README: all listed values are machine-learned estimates of what the stated method would give and should not be cited as calculations or measurements. Some random noise has been added.

Estimated bulk-to-interface transfer energy (dopant energy at the best interface site minus that in the semiconductor) for an interstitial Mn atom in the interfacial region of amorphous Si0.7Ge0.3O2/Si(001) (remark: an idealized interface; a learned potential made the glass) (ML-predicted r2SCAN): -0.5 eV.
Estimated interfacial work of separation (both surfaces relaxed, impurity retained by the one that binds it more strongly) for Co(0001) bonded to fluorite-type ThO2(111) with C at a coverage of 0.11 ML in between (remark: this method failed a lab check: a work of adhesion's change between two substrates) (ML-predicted r2SCAN+rVV10): about 1.0 J/m2.
The ML-predicted HSE06 binding energy (drop in energy from two distant neutral defects to one neutral pair) for SiGe (F-43m) with P occupying one Ge site sitting right next to the Zr_i defect is 0.95 eV.
Next is Al at an interstitial site at the SiGe(001) face beneath a layer of CaSi (remark: an idealized interface), where ML-predicted r2SCAN puts the interface segregation energy (lowest-energy interface site minus semiconductor bulk site) at -1.04 eV.
Based on ML-predicted HSE06, the binding energy (drop in energy from two distant neutral defects to one neutral pair) for the 1NN complex of substitutional Mo on the Si site with Co substituting for Si in silicon is estimated at 1.6 eV.
The ML-predicted r2SCAN+rVV10 result for the relaxed separation work (lower of the values for leaving the impurity on the film or on the substrate) of an overlayer of V(110) on V-ended 211 MAX-type V2AlC(0001) with 5.2e14 B atoms per square centimetre at the buried interface (remark: this method has passed no lab check, and failed one on pairs that react) is 6.0 J/m².
With exchange and correlation described by ML-predicted HSE06, the binding energy (energy released when two neutral defects form a neutral pair) for Zr at an interstitial site immediately neighbouring a single Be atom replacing Si in orthorhombic Si2N2O is 6.6 eV.
For an overlayer of Mg(0001) on TiC(001) (rock salt structure) with 3.9e14 Ti atoms per square centimetre at the buried interface (remark: this method has passed no lab check, and failed one on pairs that react), the ML-predicted r2SCAN+rVV10 relaxed film-substrate work of separation is 2.2 J/m2.
Note on substitutional Sr adjacent to Se at a site normally held by Ge in Ge (Fd-3m): neutral-state binding energy with ML-predicted HSE06 is 2.43 eV.
ML-predicted HSE06 neutral-state binding energy for an extra Cu atom between lattice sites in the first coordination shell of one Zn atom in an interstitial position in cuprite Cu2O: 1.3 eV.
What does ML-predicted r2SCAN+rVV10 give for the relaxed separation energy per unit area of the Pt(111)/Al2O3(0001) (corundum structure) boundary decorated with an amount of B equivalent to 1/3 ML (remark: this method failed a lab check: a work of adhesion's change between two substrates)? about 2.68 J/m².
